Machine-learning estimates, not calculations

When N on O's site next to interstitial Na in monoclinic Ga2O3 is calculated with ML-estimated HSE06, the energy gain upon N_O(0) + Na_i(+1) → N_O–Na_i(+1) is -0.02 eV.
When the first-neighbour pair formed by one Au atom in place of a host Si atom and Al on the Si sublattice in diamond cubic Si is calculated with surrogate HSE06, the binding energy (positive if they attract) (Al_Si(-1) + Au_Si(0) → Al_Si–Au_Si(-1)) is 0.71 eV.
When Mg on Hf's site next to Se on O's site in HfO2 in Pca21 is calculated with estimated HSE06, the E_B (neutral) is 3.14 eV.
When a single Ta atom replacing Si and one Cr atom in an interstitial position side by side in 4H-SiC is calculated with ML-estimated HSE06, the binding energy (positive if they attract) (between neutral defects) is 1.42 eV.
When a complex of Lu at a Zr site and Na at a Zr site in monoclinic ZrO2 is calculated with surrogate HSE06, the fixed-charge binding energy for Lu_Zr(0) + Na_Zr(-1) → Lu_Zr–Na_Zr(-1) is 0.79 eV.
We ran estimated HSE06 on Cd on Mg's site next to interstitial C in MgO in Fm-3m (remark: shallow levels aren't counted) and found that its ε(+1/0) referenced to the valence band edge is 3.31 eV.
We ran estimated r2SCAN on O_int in the -2 charge state in C (diamond-cubic) and found that its long-range migration barrier is 3.09 eV.
We ran ML-HSE06 on the 1NN complex of S substituting for P with one F atom in place of a host P atom in ZB InP and found that its binding energy (positive if they attract) (Fermi level at the valence band's top) is -0.4 eV.
When Mg on the Si site paired with a Si vacancy in fluorite-type NiSi2 is calculated with ML-estimated r2SCAN, the hopping barrier for long-range diffusion is 1.99 eV.
When Lu at a site normally held by Ti adjacent to Mg at a site normally held by Sr in tetragonal SrTiO3 is calculated with ML-HSE06, the binding energy (Fermi level at mid-gap) is 0.06 eV.
When Li at a site normally held by Al next to the O interstitial in α-Al2O3 in R-3c is calculated with ML-HSE06 (remark: shallow levels aren't counted), the ε(+1/0) above the valence band maximum is 0.92 eV.
We ran surrogate HSE06 on N on O's site next to Si on Ti's site in anatase TiO2 and found that its neutral complex dissociation energy is 0.35 eV.
When vanadium migration by the interstitial mechanism in GeO2 in P3121 (α-quartz, charge +3) is calculated with ML-r²SCAN, the migration barrier is 0.87 eV.
We ran ML-estimated HSE06 on Ge atom at an interstitial site, q = 0 in zinc-blende ZnSe and found that its migration barrier is 0.67 eV.
We ran ML-predicted HSE06 on the Be_Si-Sn_Si complex in α-quartz SiO2 and found that its Fermi-level-dependent binding energy at the conduction band's bottom is -1.26 eV.
We ran ML-HSE06 on C occupying one B site adjacent to the K_i defect in BN in F-43m and found that its binding energy with the Fermi level at the conduction band's bottom is 1.97 eV.
When C migration by the vacancy mechanism in In2O3 in Ia-3 (bixbyite, on O's site, paired with a vacancy of O, charge 0) is calculated with estimated r2SCAN, the diffusion barrier is 2.11 eV.
When N migration by the interstitial mechanism in CdTe in F-43m (zinc-blende, charge -3) is calculated with ML-estimated r2SCAN, the migration barrier is 1.32 eV.
We ran ML-predicted HSE06 on a complex of iodine in place of one germanium atom and the silicon vacancy in zinc-blende SiGe (an ordered alloy) (remark: shallow levels aren't counted) and found that its transition level above valence band (+1/0) is 0.42 eV.
We ran ML-predicted HSE06 on Lu on the Ga sublattice adjacent to one S atom in place of a host As atom in zinc-blende GaAs in F-43m and found that its neutral binding energy is 0.3 eV.
We ran ML-predicted HSE06 on interstitial K beside N on the As site in zinc-blende AlAs in F-43m and found that its neutral-state association energy is 0.08 eV.
We ran ML-estimated HSE06 on scandium on the silicon site paired with a vacant oxygen site in Si2N2O in Cmc21 (remark: shallow levels aren't counted) and found that its thermodynamic charge transition level (+1/-1) from the valence band is 2.44 eV.
We ran ML-estimated HSE06 on Mn(i) with charge +1 in Ge in Fd-3m (diamond-cubic) and found that its diffusion barrier is 0.37 eV.
We ran ML-HSE06 on the Cd_Al-N_i complex in wurtzite AlN in P63mc and found that its defect-pair binding energy for Cd_Al(-1) + N_i(+1) → Cd_Al–N_i(0) is 0.9 eV.